Mo2Ir3Cu in #123 by ML-DFT-r2SCAN → shear modulus 150 GPa
RbNaSm2O4(11-22) in #194 by ML-DFT-r2SCAN (remark: 4f levels left out) → ionization energy 3.88 eV
Ca3SnSb2O9(10-10) in #194 by ML-r²SCAN+U → surface energy 0.54 J/m2
Cr9Cu64Pd6 in Cmmm by ML-DFT-r2SCAN → bulk modulus 153 GPa
HfTe2(0001) [P-3m1] covered by Ti5Si3(0001) [P6_3/mcm] by ML-r²SCAN+rVV10 (remark: this method failed a lab check) → work of separation 1.47 J/m²
amorphous Si0.82Ta0.18O1.44N0.43 by ML-DFT-HSE06 (remark: a learned potential made the glass) → estimated gap with tail states 3.51 eV
Cu3Ce2PuSe6 in C2/m by ML-r²SCAN+rVV10 → mean electron mass 19.2 m_e
FePo2 in #164, neutral V_Po, polonium chemical potential at its upper limit by ML-DFT (LDA) → defect formation energy 1.21 eV
Ga8Al7BiSn8P8 in #1 by ML-DFT-r2SCAN → electronic permittivity by r2SCAN 13.1
BaAl2O4 in P212121, (021) surface by ML-RPBE → adsorption energy of O by RPBE 0.57 eV
CsPd2As2 in P21/m by ML-DFT-r2SCAN → plasma frequency 3.56 eV
SrZrO3/Ba0.5Sr0.5Zr0.75Sn0.25O3 heterojunction, pseudomorphic on KTaO3(001) by an ML model of a dielectric-dependent hybrid + spin-orbit coupling (remark: this method failed a lab check) → hole barrier from the first layer into the second 0.03 eV
LiVO3 in #148 by ML-DFT-r2SCAN → hole mass 3.17 m_e
Mg3Pd2Cu in #65 by ML-DFT-r2SCAN → energy of formation -0.49 eV/atom
NbSi2(10-10) [P6_222]/HfSiO4(110) [I4_1/amd] by ML-r²SCAN+rVV10 with HSE06 band edges (remark: this method failed a lab check) → electron barrier 1.95 eV
Ba6Be3Ge2PbSe5S10 in #2 by ML-r²SCAN+rVV10 → estimated band gap 1.15 eV